Surrogate-model predictions

Q: What does ML-estimated DFT-r2SCAN give for Hf migration by the vacancy mechanism in Si in Fd-3m (diamond-cubic, on Si's site, paired with a vacancy of Si, charge -2)?
A: The migration barrier is 2.27 eV.

Task: estimate the ML-DFT-HSE06 result for interstitial Fe (Fe(i)) diffusion in bulk 2H-WSe2 in P63/mmc (1+ charge state).
Answer: migration barrier 0.82 eV

Q: What does ML-predicted DFT-HSE06 give for interstitial Au (Au(i)) diffusion in rock-salt MgO in Fm-3m (3+ charge state)?
A: The migration barrier is 1.71 eV.

Task: estimate the ML-predicted DFT-r2SCAN result for vanadium migration by the interstitial mechanism in CdTe in F-43m (zinc-blende, charge +2).
Answer: migration barrier 0.97 eV

Task: estimate the ML-predicted DFT-HSE06 result for interstitial W (W(i)) diffusion in α-quartz GeO2 in P3121 (1+ charge state).
Answer: migration barrier 1.23 eV

Task: estimate the surrogate DFT-r2SCAN result for interstitial Mn (Mn(i)) diffusion in wurtzite GaN in P63mc (neutral charge state).
Answer: migration barrier 0.98 eV

Q: What does ML-DFT-r2SCAN give for diffusion of the C(Si)-Vac(Si) complex in fluorite-type CoSi2 in Fm-3m?
A: The migration barrier is 1.81 eV.

Task: estimate the surrogate DFT-HSE06 result for diffusion of the Br(O)-Vac(O) complex in θ-Al2O3 in C2/m (1- charge state).
Answer: migration barrier 4.66 eV

Task: estimate the ML-predicted DFT-r2SCAN result for Pd migration by the interstitial mechanism in BN in F-43m (zinc-blende, charge 0).
Answer: migration barrier 1.49 eV

Q: What does surrogate DFT-r2SCAN give for interstitial Be (Be(i)) diffusion in rhombohedral LaAlO3 in R-3c (2+ charge state)?
A: The migration barrier is 1.33 eV.

Task: estimate the surrogate DFT-r2SCAN result for diffusion of the F(As)-Vac(As) complex in zinc-blende AlAs in F-43m (1- charge state).
Answer: migration barrier 2.52 eV

Q: What does ML-predicted DFT-r2SCAN give for interstitial Ta (Ta(i)) diffusion in hexagonal La2O3 in P-3m1 (neutral charge state)?
A: The migration barrier is 1.44 eV.